Learned estimates of DFT results for possibly hypothetical materials (not simulated directly):

Ti(0001) on top of Mg-terminated KMgF3(001) (cubic perovskite type) / ML-r²SCAN+rVV10 with HSE06 band edges / electron Schottky barrier: 3.1 eV